ML-r2SCAN meta-GGA predicts that CoMn2B2 (P4/mbm) has a mean imaginary part of the interband dielectric function from 800 to 2500 nm of 36.4.
ML-r2SCAN meta-GGA gives Au3Ga2Y (Imm2) a mean imaginary part of the interband dielectric function from 800 to 2500 nm of 41.5.
ML-r2SCAN meta-GGA predicts that SnScYSe (R3m) has a mean imaginary part of the interband dielectric function from 800 to 2500 nm of 20.4.
ML-r2SCAN meta-GGA gives AuPt7TaScSr2 (Pmn21) a mean imaginary part of the interband dielectric function from 800 to 2500 nm of 33.6.